# Surrogate-model predictions for real and hypothetical materials (not calculations)

When In3BiS6 (Cm) is calculated with ML-r2SCAN, the ε_elec from r2SCAN is 8.1. When Pb3Dy14S24 (C2) is calculated with ML-HSE06, the clamped-ion dielectric permittivity ε(∞) is 6.70. We ran ML-HSE06 on CaMg3Zr16Mn12O48 (P-1) and found that its clamped-ion dielectric permittivity ε(∞) is 4.15. We ran ML-r2SCANh on BaScSnWO5N (Cm) and found that its clamped-ion dielectric permittivity ε(∞) is 5.16.